Within an ML model of a dielectric-dependent hybrid + spin-orbit coupling, PbTiO3/LaGaO3, (001) orientation, at the in-plane lattice constant of La0.5Bi0.5Al0.5Sc0.5O3 (remark: this method failed a lab check) is found to have a conduction band lineup (LaGaO3 measured from PbTiO3) of 2.1 eV.
β-Al0.5Ga1.5O3/β-Al1.25In0.25Ga0.5O3, (010) orientation, at the in-plane lattice constant of β-AlIn0.25Ga0.75O3 was studied in an ML model of a dielectric-dependent hybrid + spin-orbit coupling (remark: this method failed a lab check), where its conduction band lineup (β-Al1.25In0.25Ga0.5O3 measured from β-Al0.5Ga1.5O3) equals 0.3 eV.
Within an ML model of a dielectric-dependent hybrid + spin-orbit coupling, CaTiO3/BiAl0.25Y0.75O3, (001) orientation, at the in-plane lattice constant of Ca0.5Pb0.5Zr0.5Ge0.5O3 (remark: this method failed a lab check) is found to have a conduction band lineup (BiAl0.25Y0.75O3 measured from CaTiO3) of 0.8 eV.
Within an ML model of a dielectric-dependent hybrid + spin-orbit coupling, β-Al1.25In0.25Ga0.5O3/β-Al1.5Ga0.5O3, (−201) orientation, at the in-plane lattice constant of β-Ga2O3 (remark: this method failed a lab check) is found to have a conduction band lineup (β-Al1.5Ga0.5O3 measured from β-Al1.25In0.25Ga0.5O3) of 0.4 eV.
Within an ML model of a dielectric-dependent hybrid + spin-orbit coupling, La0.5Bi0.5Al0.75In0.25O3/KTa0.25Nb0.75O3, (001) orientation, at the in-plane lattice constant of K0.5Na0.5NbO3 (remark: this method failed a lab check) is found to have a conduction band lineup (KTa0.25Nb0.75O3 measured from La0.5Bi0.5Al0.75In0.25O3) of -1.6 eV.
Within an ML model of a dielectric-dependent hybrid + spin-orbit coupling, β-Al0.75In0.5Ga0.75O3/β-AlIn0.5Ga0.5O3 on β-Al0.5Ga1.5O3(−201) (remark: this method failed a lab check) is found to have a conduction band lineup (β-AlIn0.5Ga0.5O3 measured from β-Al0.75In0.5Ga0.75O3) of 0.1 eV.
Sr0.5Pb0.5HfO3/BaSn0.5Ti0.5O3, (001) orientation, at the in-plane lattice constant of Ba0.5Pb0.5SnO3 was studied in an ML model of a dielectric-dependent hybrid + spin-orbit coupling (remark: this method failed a lab check), where its conduction band lineup (BaSn0.5Ti0.5O3 measured from Sr0.5Pb0.5HfO3) equals -0.6 eV.
Within an ML model of a dielectric-dependent hybrid + spin-orbit coupling, PbZr0.75Ti0.25O3/Sr0.5Pb0.5Zr0.75Ti0.25O3 on PbSnO3(001) (remark: this method failed a lab check) is found to have a conduction band lineup (Sr0.5Pb0.5Zr0.75Ti0.25O3 measured from PbZr0.75Ti0.25O3) of 0.2 eV.
NaTaO3/SrHf0.25Sn0.75O3 on Sr0.5Pb0.5Hf0.5Sn0.5O3(001) was studied in an ML model of a dielectric-dependent hybrid + spin-orbit coupling (remark: this method failed a lab check), where its conduction band lineup (SrHf0.25Sn0.75O3 measured from NaTaO3) equals 0.7 eV.
Within an ML model of a dielectric-dependent hybrid + spin-orbit coupling, β-Al0.75Ga1.25O3/β-Al0.5In0.25Ga1.25O3, (001) orientation, at the in-plane lattice constant of β-Al0.25Ga1.75O3 (remark: this method failed a lab check) is found to have a conduction band lineup (β-Al0.5In0.25Ga1.25O3 measured from β-Al0.75Ga1.25O3) of -0.5 eV.
β-AlIn0.25Ga0.75O3/β-Al1.25In0.25Ga0.5O3, (−201) orientation, at the in-plane lattice constant of β-Al0.5In0.5GaO3 was studied in an ML model of a dielectric-dependent hybrid + spin-orbit coupling (remark: this method failed a lab check), where its conduction band lineup (β-Al1.25In0.25Ga0.5O3 measured from β-AlIn0.25Ga0.75O3) equals 0.1 eV.
Within an ML model of a dielectric-dependent hybrid + spin-orbit coupling, CaSn0.5Ti0.5O3/LaInO3, (001) orientation, at the in-plane lattice constant of Ba0.5Ca0.5TiO3 (remark: this method failed a lab check) is found to have a conduction band lineup (LaInO3 measured from CaSn0.5Ti0.5O3) of 0.4 eV.
KTaO3/PbHfO3 on BaSn0.25Ti0.75O3(001) was studied in an ML model of a dielectric-dependent hybrid + spin-orbit coupling (remark: this method failed a lab check), where its conduction band lineup (PbHfO3 measured from KTaO3) equals 0.3 eV.
Within an ML model of a dielectric-dependent hybrid + spin-orbit coupling, SrZrO3/SrZr0.75Hf0.25O3 on SrTiO3(001) (remark: this method failed a lab check) is found to have a conduction band lineup (SrZr0.75Hf0.25O3 measured from SrZrO3) of 0.1 eV.
Within an ML model of a dielectric-dependent hybrid + spin-orbit coupling, YLuO3/La0.5Bi0.5LuO3, (001) orientation, at the in-plane lattice constant of Ba0.5Sr0.5Zr0.75Sn0.25O3 (remark: this method failed a lab check) is found to have a conduction band lineup (La0.5Bi0.5LuO3 measured from YLuO3) of -1.8 eV.
LaGa0.25In0.75O3/KNbO3 on NdScO3(001) was studied in an ML model of a dielectric-dependent hybrid + spin-orbit coupling (remark: this method failed a lab check), where its conduction band lineup (KNbO3 measured from LaGa0.25In0.75O3) equals -2.2 eV.
Within an ML model of a dielectric-dependent hybrid + spin-orbit coupling, Sr0.5Pb0.5Ti0.75Ge0.25O3/SrGeO3, (001) orientation, at the in-plane lattice constant of La0.5Bi0.5AlO3 (remark: this method failed a lab check) is found to have a conduction band lineup (SrGeO3 measured from Sr0.5Pb0.5Ti0.75Ge0.25O3) of -1.3 eV.
β-AlGaO3/β-Ga2O3 on β-Al1.25Ga0.75O3(001) was studied in an ML model of a dielectric-dependent hybrid + spin-orbit coupling (remark: this method failed a lab check), where its conduction band lineup (β-Ga2O3 measured from β-AlGaO3) equals -1.0 eV.
Within an ML model of a dielectric-dependent hybrid + spin-orbit coupling, PbZr0.75Hf0.25O3/Ba0.5Pb0.5Zr0.75Hf0.25O3, (001) orientation, at the in-plane lattice constant of LaInO3 (remark: this method failed a lab check) is found to have a conduction band lineup (Ba0.5Pb0.5Zr0.75Hf0.25O3 measured from PbZr0.75Hf0.25O3) of 0.6 eV.
Within an ML model of a dielectric-dependent hybrid + spin-orbit coupling, KTaO3/KTa0.25Nb0.75O3, (001) orientation, at the in-plane lattice constant of Sr0.5Ca0.5HfO3 (remark: this method failed a lab check) is found to have a conduction band lineup (KTa0.25Nb0.75O3 measured from KTaO3) of -0.6 eV.
Within an ML model of a dielectric-dependent hybrid + spin-orbit coupling, BiGaO3/PbTiO3, (001) orientation, at the in-plane lattice constant of PbZr0.75Sn0.25O3 (remark: this method failed a lab check) is found to have a conduction band lineup (PbTiO3 measured from BiGaO3) of -0.3 eV.
SrZr0.25Hf0.75O3/LaLuO3 on BaZr0.75Sn0.25O3(001) was studied in an ML model of a dielectric-dependent hybrid + spin-orbit coupling (remark: this method failed a lab check), where its conduction band lineup (LaLuO3 measured from SrZr0.25Hf0.75O3) equals 1.1 eV.
AgTa0.75Nb0.25O3/BiAl0.25Sc0.75O3, (001) orientation, at the in-plane lattice constant of NaNbO3 was studied in an ML model of a dielectric-dependent hybrid + spin-orbit coupling (remark: this method failed a lab check), where its conduction band lineup (BiAl0.25Sc0.75O3 measured from AgTa0.75Nb0.25O3) equals 0.7 eV.
β-Ga2O3/β-AlGaO3, (−201) orientation, at the in-plane lattice constant of β-Al0.75In0.25GaO3 was studied in an ML model of a dielectric-dependent hybrid + spin-orbit coupling (remark: this method failed a lab check), where its conduction band lineup (β-AlGaO3 measured from β-Ga2O3) equals 0.8 eV.